ML-HSE06 gives ordered BaTe0.8Se0.2 (space group Immm) an electronic contribution to the dielectric constant of 5.1.
ML-r2SCAN gives Ta3TlO8 (space group Ibam) a clamped-ion permittivity ε∞ computed with the r2SCAN functional of 5.4.
ML-r2SCAN gives Pb2B2O5 (space group R-3m) an electronic contribution to the dielectric constant of 4.1.
ML-r2SCAN gives LiTl2BaLa3O9 (space group R3) a clamped-ion permittivity ε∞ computed with the r2SCAN functional of 4.8.
ML-r2SCAN predicts that Sr4Ca3O7 (space group Cmcm) has a clamped-ion permittivity ε∞ computed with the r2SCAN functional of 3.5.
ML-r2SCAN gives Bi4SnRb4S6Cl8 (space group P21/m) an electronic contribution to the dielectric constant of 4.6.
ML-r2SCAN gives Pu3CeNa4S8 (space group P42/mnm) a clamped-ion permittivity ε∞ computed with the r2SCAN functional of 5.5.
ML-r²SCAN and r²SCAN+rVV10 predicts that K4PbI6 (space group Pbam) has an electronic contribution to the dielectric constant of 3.6.
ML-r2SCAN gives AuIr7Sn7Hf7Li7Cs (space group F-43m) a clamped-ion permittivity ε∞ computed with the r2SCAN functional of 16.
ML-HSE06 predicts that ordered ZnTe0.75S0.25 (space group Pmm2) has an electronic contribution to the dielectric constant of 6.9.
ML-HSE06 predicts that CH4MoN2O4 (space group P2/c) has an electronic contribution to the dielectric constant of 3.1.
ML-r2SCAN predicts that SnCd2Cs2Se4S (space group Cc) has a clamped-ion permittivity ε∞ computed with the r2SCAN functional of 4.7.
ML-HSE06 predicts that clinokurchatovite MgCaB2O5 has an electronic contribution to the dielectric constant of 2.7.
ML-r²SCAN+U and HSE06 predicts that MnZnAc2O6 (space group C2/m) has an electronic contribution to the dielectric constant of 5.2.
ML-r2SCAN gives Ba3Sr9B4O16F4 (space group P422) an electronic contribution to the dielectric constant of 3.1.
ML-r2SCAN gives Sr3GaN3 (space group Pnma) an electronic contribution to the dielectric constant of 5.8.